Provenance: each value below was estimated by a machine-learned model emulating the named method, and none was calculated or measured. Some random noise has been added.

According to surrogate r²SCAN, the relaxed work of adhesion for Ag(111) in contact with Mo-terminated A15-type Mo₃Si(001) across an interface containing S at an areal density of 4.2 nm^-2 (remark: not checked against measurements) equals about 0.69 J m-2.
Property: attachment energy (one extra neutral interstitial joining a neutral cluster, positive if bound); system: W at an interstitial site held at the Se4V complex in diamond-cubic Ge; surrogate HSE value: about 1.7 eV.
Our surrogate HSE estimate of the binding energy (neutral pair from neutral constituents, positive = bound) for the (Ca_{Si}–Au_{Si}) defect complex in zinc-blende SiGe (F-43m, cubic, an ordered alloy) is about 1.0 eV.
Property: relaxed adhesion energy (work per area to split the interface, minimized over which surface keeps the impurity); system: the Nb(110)/rock salt-type LiF(110) interface with an amount of P equivalent to 0.44 ML (remark: this method failed a lab check: a work of adhesion's change between two substrates); surrogate r2SCAN+rVV10 value: 0.5 J m-2.
Applied to an oxygen-for-germanium substitution next to a scandium-for-germanium substitution in zinc-blende Si0.5Ge0.5 (ordered alloy phase), surrogate HSE gives the pairing energy (neutral pair from neutral constituents, positive means attraction) as 3.1 eV.
When Ga(010) on SiC(11-20) (4H type) with H at a dose of 1.1e15 cm^-2 between them (remark: not checked against measurements) is treated with surrogate r²SCAN, the work of separation (relaxed, with the impurity staying on whichever surface gives the lower energy) is 0.8 J m-2.
For In(101) deposited over B at a dose of 3.9e14 cm^-2 on TaN-terminated ε-Fe2N-type Ta₂N(-12-11) (remark: this method has passed no lab check, and failed one on pairs that react), surrogate r2SCAN+rVV10 gives the relaxed separation work as about 2.0 J m-2.
Applied to Sn(100)/zircon-type ZrSiO₄(101) with B at a coverage of 0.85 ML between film and substrate (remark: this method failed a lab check: a work of adhesion's change between two substrates), surrogate r2SCAN+rVV10 gives the separation energy per unit area (after relaxation, impurity kept on the side that minimizes the energy) as 1.0 J m-2.
For Nb on Zn's site next to Nb on Zn's site in wurtzite ZnO (P63mc), surrogate HSE gives the binding energy Eb (neutral pair from neutral constituents, positive means attraction) as 0.17 eV.
[surrogate r²SCAN] The dopant segregation energy (positive if the dopant prefers the semiconductor interior to every interface site) for Na at an interstitial site at the SiGe(100) face beneath a layer of V₃Si (remark: an idealized interface) is about -0.7 eV.
For reference, the surrogate HSE complex binding energy (neutral defects, isolated defects minus complex) for a vacancy of C next to interstitial Ni in 4H-SiC (P63mc) is 4.0 eV.
If surrogate r²SCAN is used for the Mg(0001)/rock salt-type MgO(001) boundary decorated with 11.4 atoms of Mn per square nanometre (remark: not checked against measurements), the resulting separation energy per unit area (after relaxation, impurity kept on the side that minimizes the energy) is 0.94 J m-2.
Entry for TiAl(101) bonded to CrB-type TaB(111) with P at an areal density of 9.2 nm^-2 in between (remark: not checked against measurements): surrogate r²SCAN film-substrate work of separation (including relaxation, with the impurity remaining on the surface where it is more stable) = 1.9 J m-2.
Here the association energy (> 0 is attractive) for neutral pair from neutral constituents for an oxygen–zirconium defect pair (O_i–Zr_i) in α-quartz germanium(IV) oxide (P3_121) is given by surrogate HSE as 4.4 eV.
